rhombohedral perovskite-structured LaAlO3 (10−10)–Ir (001) interface | ML-r2SCAN+rVV10 with HSE06 band edges | Φ_Bn 2.6 eV
amorphous C73Si13N14 at 2.118 g/cm³ | ML-r2SCAN+rVV10 (remark: a learned potential made the glass) | per-atom formation energy 0.3 eV per atom